1. cubic Mn3FeS4 (space group P-43m), Fe monovacancy: ML-DFT-HSE06 (remark: further charges may be stable) (0/−) CTL above the VBM 1.04 eV
2. monoclinic Mg2PtSnO6 (space group P21/c), antisite Pt on the Sn sublattice: ML-DFT-HSE06 (remark: further charges may be stable) (0/−) CTL above the VBM 2.61 eV
3. tetragonal TlCuGa2S4 (space group I-4), substitutional Br impurity at the S site: ML-DFT-HSE06 (remark: further charges may be stable) (0/−) CTL above the VBM 1.81 eV
4. orthorhombic silicon disulfide (space group Ibam), substitutional In impurity at the Si site: ML-DFT-HSE06 (remark: further charges may be stable) (0/−) CTL above the VBM 0.93 eV
5. monoclinic tin(II) metaphosphate (space group P21/c), antisite Sn on the P sublattice: ML-DFT-HSE06 (remark: further charges may be stable) (0/−) CTL above the VBM 1.64 eV
6. C-type dysprosium oxide, substitutional Mg impurity at the Dy site: ML-DFT-HSE06 (remark: further charges may be stable; 4f levels left out) (0/−) CTL above the VBM 0.90 eV
7. monoclinic Cs3AlS3 (space group P21/c), substitutional Cl impurity at the S site: ML-r2SCAN+rVV10 with HSE06 band edges (remark: further charges may be stable) (0/−) CTL above the VBM 3.39 eV
8. rhombohedral Al2(SiN2)3 (space group R-3c), N self-interstitial: ML-r2SCAN with HSE06 band edges (remark: further charges may be stable) (0/−) CTL above the VBM 2.27 eV